Compound & Space group & Method & Result \\
\hline
tetragonal PbTiO$_{3}$(100) on cubic MgO(100) & - & ML-r2SCAN+rVV10 & minimum distance across the interface d$_{min}$ 2.00 Å \\
hexagonal LiAgPb & P6$_{3}$/mmc & ML-r²SCAN & imaginary part of the dielectric constant due to interband transitions at 1.25 eV 20.5 \\